Machine-learning estimates, not calculations

TiO2, F in interstitial configuration, q = +1, rutile | estimated HSE06 | migration barrier: 1.93 eV
YF3 (space group Pnma), interstitial lanthanum diffusion, orthorhombic, charge +3 | ML-predicted r2SCAN | activation energy for migration: 2.01 eV
diamond, Bi substituting C and migrating via a C vacancy in charge state +1 | estimated HSE06 | migration barrier: 11.31 eV
cubic InP (space group F-43m), substitutional Mo on the In sublattice beside a Mg atom occupying an In site | ML-estimated HSE06 | binding energy of the neutral pair: 1.42 eV
Si, La_i in charge state +1, diamond-cubic | ML-r2SCAN | migration energy: 1.41 eV
monoclinic ZrO2 (space group P21/c), complex of a single Ta atom replacing Zr and the Cr_i defect at nearest-neighbour separation | ML-estimated HSE06 | binding energy in the neutral charge state: 0.5 eV
SiC (space group F-43m), migration of interstitial tin, 3C, charge 0 | ML-estimated r2SCAN | diffusion barrier: 2.25 eV
Hf0.5Zr0.5O2 in hafnia's polar orthorhombic form, with Hf and Zr in alternate (001) planes, In on Zr's site next to Mg on Hf's site | ML-predicted HSE06 | binding energy (positive if they attract) (between neutral defects): 0.99 eV
Si2N2O (space group Cmc21), In_Si-Sr_Si pair | estimated HSE06 (remark: shallow levels aren't counted) | energy of the +1/0 transition above the valence band top: 0.78 eV
low quartz (SiO2), B_Si-Hf_Si pair | estimated HSE06 (remark: shallow levels aren't counted) | ε(+1/0) above the valence band maximum: 0.33 eV
Ge-I, Na_i interstitial beside gallium in place of one germanium atom | estimated HSE06 | binding energy of the neutral pair: 1.15 eV
rutile GeO2, Be on Ge's site next to Cu on Ge's site | ML-estimated HSE06 | stabilization energy of the pair in Be_Ge(-2) + Cu_Ge(-2) → Be_Ge–Cu_Ge(-4): -0.94 eV
cubic CdTe, nearest-neighbor pair of interstitial H and interstitial C | surrogate HSE06 (remark: shallow levels aren't counted) | location of ε(+1/0) above the valence band edge: 1.48 eV
rutile SnO2 (space group P42/mnm), Sb on the Sn site beside a Be atom occupying a Sn site | surrogate HSE06 (remark: shallow levels aren't counted) | thermodynamic charge transition level (0/-1) from the valence band: 1.09 eV
ZnSe (space group F-43m), Mn atom at an interstitial site with charge +1, zinc-blende | surrogate r2SCAN | migration barrier: 0.5 eV
InGaZnO4 (space group P2/m), O at a site normally held by Zn in the first coordination shell of the Mn_Zn substitutional defect, an ordered alloy | ML-HSE06 | equilibrium binding energy at the conduction band's bottom: 0.45 eV
cubic Sc2O3 (space group Ia-3), Cu at a Sc site next to the O vacancy | surrogate HSE06 (remark: shallow levels aren't counted) | location of ε(0/-1) above the valence band edge: 4.29 eV
cuprite Cu2O, Sb on Cu's site next to a vacancy of Cu | ML-estimated HSE06 (remark: shallow levels aren't counted) | distance of the +1/0 level below the conduction band: 0.54 eV
wurtzite ZnO, substitutional Fe on the Zn sublattice paired with a Nb atom occupying a Zn site | estimated HSE06 (remark: shallow levels aren't counted) | transition level above valence band (+3/+2): 1.38 eV
w-AlN, 1NN complex of the Sn-on-Al substitution with an interstitial Li atom | surrogate HSE06 (remark: shallow levels aren't counted) | transition level above valence band (+2/0): 3.71 eV
zinc-blende ZnTe, Sb(Zn) diffusing via V(Zn) in charge state -1 | ML-predicted r2SCAN | migration enthalpy: 1.54 eV
wurtzite GaN, Ni atom at an interstitial site beside interstitial F | ML-HSE06 | Fermi-level-dependent binding energy at the valence band's top: -0.08 eV
Ga2O3, As_O + V_O complex in charge state +1, β-phase | estimated r2SCAN | migration barrier: 2.73 eV
α-Al2O3 (space group R-3c), single Cl atom replacing O next to Ge occupying one Al site | ML-HSE06 | fixed-charge binding energy (q = -1): 1.74 eV
β-Si3N4, extra, interstitial Si atom beside an O interstitial | ML-predicted HSE06 (remark: shallow levels aren't counted) | ε(-1/-2) referenced to the valence band edge: 4.68 eV
tetragonal SrTiO3 (space group I4/mcm), O_Ti substitution beside substitutional C on the O sublattice | surrogate HSE06 | binding energy (positive if they attract) (C_O(+2) + O_Ti(0) → C_O–O_Ti(+2)): 2.99 eV
MgO (space group Fm-3m), substitutional C on the O site immediately neighbouring an extra Fe atom between lattice sites | ML-predicted HSE06 (remark: shallow levels aren't counted) | (-1/-2) level measured from the valence band maximum: 6.22 eV
rhombohedral perovskite LaAlO3, Ga in place of one Al atom next to an extra, interstitial Be atom | ML-predicted HSE06 (remark: shallow levels aren't counted) | +2/0 thermodynamic level (from VBM): 4.64 eV
hexagonal La2O3, sodium atom at an interstitial site beside a copper interstitial | ML-predicted HSE06 (remark: shallow levels aren't counted) | energy of the +2/0 transition below the conduction band bottom: 0.95 eV
CuAu-type InGaAs2, one Ge atom in place of a host In atom with Ca on the Ga sublattice as its nearest neighbour, an ordered alloy | ML-estimated HSE06 | binding energy of the 0 complex: 0.42 eV
zinc-blende GaP (space group F-43m), Li_Ga-N_i complex | surrogate HSE06 | binding energy for E_F pinned at the valence band's top: 1.68 eV
bixbyite In2O3, silicon substituting for oxygen paired with tin on the indium site | estimated HSE06 | fixed-charge binding energy for Si_O(+6) + Sn_In(+1) → Si_O–Sn_In(+7): -1.91 eV